Machine-learning estimates (not calculations)

With ML-r²SCAN and r²SCAN+rVV10, we obtain for NaSbP2S6 (P21) a high-frequency dielectric constant of 5.75.
Calculations on NbH32C22NO5 (P1, No. 1) with ML-r2SCAN meta-GGA yield a high-frequency dielectric constant of 2.68.
Calculations on CoYF6 (P-1, No. 2) with ML-r²SCAN+U and HSE06 yield a high-frequency dielectric constant of 2.29.
With ML-r2SCAN meta-GGA, we obtain for LuHfF7 (P21, No. 4) a high-frequency dielectric constant of 2.21.
Calculations on ScGe3N5 (P21/m, No. 11) with ML-r²SCANh yield a high-frequency dielectric constant of 5.25.
With ML-HSE06 hybrid DFT, we obtain for Ca3Pu5Cd2Si10O35 (P21/c) a high-frequency dielectric constant of 3.18.
Calculations on CuMn3O4 (Ama2, No. 40) with ML-HSE06 hybrid DFT yield a high-frequency dielectric constant of 4.93.
Calculations on MgNiHo4O8 (R3m) with ML-HSE06 hybrid DFT yield a high-frequency dielectric constant of 3.60.
Calculations on Ca3Cd3PdO8 (R-3m, No. 166) with ML-r²SCAN and HSE06 yield a high-frequency dielectric constant of 4.32.
With ML-r²SCAN+U and HSE06, we obtain for Cr5(AsO4)4 (P-1) a high-frequency dielectric constant of 3.76.
Calculations on YOF (P213) with ML-r2SCAN meta-GGA yield a r2SCAN high-frequency relative permittivity of 3.21.
With ML-r2SCAN meta-GGA, we obtain for RbAl4Zn2Cr3O13 (P42/m) a r2SCAN high-frequency relative permittivity of 3.84.